ML estimates for known or invented materials (not first-principles results).

| Compound | Space group | Method | Predicted band gap [eV] |
|---|---|---|---|
| Ba3AlS4Br | R3 | ML-r2SCAN+rVV10 | 3.70 |
| Sc2NiZn16 | P21 | ML-r²SCAN | 0.00 |
| Mg3In | Pm-3m | ML-r2SCAN+rVV10 | 0.00 |
| C20H20Cl2NiO10 | P-1 | ML-r2SCAN+rVV10 | 2.35 |
| Mg6Pd5Sb | Immm | ML-r²SCAN | 0.00 |
| Cu2MnSbS4 | P-3m1 | ML-r2SCAN+U | 0.00 |
| LiCuAl2S4 | I-4 | ML-r²SCAN | 2.67 |
| La4PtGa3 | Pmm2 | ML-r²SCAN | 0.00 |